Estimated by a model fitted to DFT

| Crystal | Functional | Remark | Work of separation [J/m²] |
|---|---|---|---|
| I4/mcm Mo2B(001)/F-43m ZnS(100) interface | surrogate r2SCAN+rVV10 | this method failed a lab check: work of separation | 2.81 |
| Pm-3m TiIr3(110)/R-3 Y6WO12(01-12) interface | surrogate r2SCAN+rVV10 | this method failed a lab check: work of separation | 2.14 |
| C2/c Ba2ZnO3(001)/I-42d MgGeAs2(100) interface | surrogate r2SCAN+rVV10 | - | 1.36 |
| interface between RuAl(110) and CdF2(110) | surrogate r2SCAN+rVV10 | this method failed a lab check: a work of adhesion's change between two substrates | 1.57 |
| Pnma GdGaO3(100)/Pnma NaMgF3(001) interface | surrogate r2SCAN+rVV10 | - | 2.15 |
| C2/m Nb2Se(001)/P6222 NbGe2(10-10) interface | surrogate r2SCAN+rVV10 | - | 1.89 |
| interface between Ta(110) and Bi2O3(010) | surrogate r2SCAN+rVV10 | this method failed a lab check: a work of adhesion's change between two substrates | 2.17 |
| Fm-3m Co(100)/Fddd TiSi2(111) interface | surrogate r2SCAN+rVV10 | - | 3.95 |
| Pa-3 PdAs2(111)/R-3m GeSb2Te4(0001) interface | surrogate r2SCAN+rVV10 | this method failed a lab check: work of separation | 0.85 |
| interface between Cr(110) and N-terminated Ti3AlN(111) | surrogate r2SCAN+rVV10 | this method has passed no lab check, and failed one on pairs that react | 4.13 |
| Pm-3m NdZn(100)/P4/mbm YB4(001) interface | surrogate r2SCAN+rVV10 | - | 3.96 |
| P63/mmc Pt2Si3(0001)/P4/mbm YB4(100) interface | surrogate r2SCAN+rVV10 | - | 2.95 |
| Sr(111) on TiSi(210) (FeB structure) | surrogate r2SCAN+rVV10 | this method has passed no lab check, and failed one on pairs that react | 1.66 |
| P63/mmc Re(0001)/Fd-3m YNi2(100) interface | surrogate r2SCAN+rVV10 | - | 3.88 |
| Fd-3m Ge(111)/R-3m RbYS2(11-20) interface | surrogate r2SCAN+rVV10 | - | 0.99 |
| C2/m TaTe2(20-1)/P-3m1 PtTe2(0001) interface | surrogate r2SCAN+rVV10 | - | 0.35 |